Estimates, from a fitted model

# ML-estimated bandgap [electron-volts]; ML-estimated shear modulus [GPa]; ML-estimated Debye temperature [kelvins]; ML-estimated highest phonon frequency [cm⁻¹]; ML-estimated high-frequency dielectric constant
GaFeS3: 1.4 25.2 282 432 7.4
Cs2SrTbAgTe4: 2.0 12.8 146 172 5.6
Cu3N0.2Br0.8O0.396: 1.9 19.5 210 670 6.2
KSmSn0.2Ge0.8Se4 (P21, No. 4): 2.1 13.3 179 290 5.7
PRhS: 1.4 109 504 475 14.5
LaNaSO: 4.0 33.4 325 422 4.24
Li3Mg3H8Br2N5: 4.7 16.0 358 3212 2.71
CaSiAs2 (I-42d, No. 122): 1.6 23.4 268 433 9.3
Mn3BiS3F3: 1.9 29.5 283 420 5.9
Cd4As1.9N0.1I3: 1.8 12.8 143 292 6.7
SrAg2SiTe4: 1.1 13.0 153 331 8.6
Ge2O3: 3.7 28.9 339 806 3.98
Ho3CuGeO7: 3.1 62 396 771 3.98
InSr2Te5Y: 1.4 17.1 181 203 7.3
Na2In2SiSe6: 2.6 10.7 176 439 5.0
Zn0.9Co0.1I2O6: 3.3 17.2 234 853 3.80
TlAlTe2: 1.3 14.8 153 342 9.7
BaAg1.88Na0.12GeO3Se: 2.1 24.3 235 666 4.77
Ga1.5Sb0.5S0.3: 0.66 27.1 242 300 14.9
La5Cu6.03Cd0.3S7O4: 2.3 40.8 312 490 6.9
Cu2SeBr2O3: 2.2 15.2 208 763 4.48
RbFePS4: 1.9 11.1 219 597 4.49
Ga2SiBaSe6: 2.8 20.0 220 447 6.1
Tl2InGaTe3.6S0.4: 1.0 13.5 142 274 10.7
In3SbSe6: 1.5 14.5 176 238 9.9
W0.85Si0.15S2: 1.9 38.0 264 564 10.3
Cd0.96Zn0.04Te: 1.5 14.5 162 161 7.2
CsSnICl2: 2.1 8.9 144 120 4.95
LiSmMgF6: 10.7 37.0 419 545 2.07
Li2GeN4O12: 4.6 13.4 329 1537 2.56
Lu3AlO3F6: 7.8 63 392 763 2.70
tellurium monoxide: 2.2 24.0 221 530 7.5